Estimates, from a fitted model

# ML-estimated band gap [eV]; ML-estimated bulk modulus B [GPa]
KRuO<sub>2</sub> (potassium ruthenium oxide) 0.63 100
K<sub>10</sub>Zr<sub>2</sub>PtSe<sub>8</sub>S<sub>2</sub> 1.87 22
Rb<sub>7</sub>Ir<sub>3</sub>I<sub>19</sub> (rubidium iridium iodide) 1.54 13
InSnTeAs 0.19 38
Zn<sub>2.7</sub>Sc<sub>0.3</sub>CrN<sub>3</sub>H<sub>0.22</sub> 1.79 150
EuZn<sub>2</sub>Sb<sub>0.2</sub>As<sub>1.8</sub> 0.95 55
GaSeBr 3.00 21
HfGe<sub>0.1</sub>Si<sub>0.9</sub>O<sub>4</sub> 7.41 250